Read every value below as a machine-learned estimate of what the stated method would give, not as a calculation or measurement. Some random noise has been added.

The pair dissociation energy (energy needed to split the neutral pair into isolated neutral defects) that surrogate HSE06 assigns to a complex of Cd at a site normally held by Ge and C on the Si sublattice at nearest-neighbour separation in SiGe, ordered as zinc blende (the real alloy is random) is 0.78 eV.
Here the total neutral-cluster binding energy for a dopant-vacancy complex of composition Ga3AlV in germanium is given by surrogate HSE06 as 2.2 eV.
In the case of one Te atom in place of a host Si atom and Ge substituting for Si in adjacent positions in the Si lattice, the binding energy (neutral pair relative to its separate neutral parts, positive if bound) from surrogate HSE06 is 0.7 eV.
Property: neutral binding energy (referenced to the two isolated neutral defects, positive if pairing is favoured); system: substitutional Pt and Ag on the Ge sublattice in adjacent positions in the Ge (Fd-3m) lattice; surrogate HSE06 value: about 0.2 eV.
With exchange and correlation described by surrogate HSE06, the cumulative binding energy for the AlSe2V cluster in germanium (remark: all defects neutral) is 4.9 eV.
The predicted stepwise interstitial binding energy for interstitial C held at a single S4V defect in Si (remark: all defects neutral), using surrogate HSE06, is 0.3 eV.
The surrogate HSE06 result for the attachment energy (one extra neutral interstitial joining a neutral cluster, positive if bound) of the InV cluster in silicon after capturing an interstitial Mo atom is 2.17 eV.
